Estimates from a network trained on simulations (not simulated directly).

Crystal  Space group  Theory  Result
Rh$_{2}$Pd$_{4}$AlAs$_{3}$  P$\bar{4}$m2  ML-r2SCAN  plasma frequency 3.84 eV
SrYMn$_{2}$  P4/mmm  ML-r2SCAN  plasma frequency 2.94 eV
Eu2Y2Cu5Sn4Ge4  I4/mmm  ML-r2SCAN  plasma frequency 3.02 eV
RuPd4Zn5  P4/mmm  ML-r2SCAN  plasma frequency 5.15 eV
Na$_{5}$Sr$_{2}$AlIn$_{2}$Au$_{7}$  Cmm2  ML-r2SCAN  plasma frequency 3.30 eV
Pr$_{3}$Mg  I4/mmm  ML-r2SCAN  plasma frequency 3.12 eV
LaSb$_{2}$P  Pm  ML-r²SCAN+rVV10  plasma frequency 0.89 eV
MgAg$_{4}$Al$_{2}$  R$\bar{3}$m  ML-r2SCAN  plasma energy in r2SCAN 7.20 eV